{"compound": "barium calcium telluride (BaCa4Te5)", "space_group": "I4/mmm, tetragonal", "method": "ML-r2SCAN+rVV10 shifted to the HSE06 gap", "long-wavelength refractive index": 2.42}
{"compound": "Hf5AgSb3", "space_group": "P63/mcm", "method": "ML-r2SCAN", "maximum phonon wavenumber [1/cm]": 209}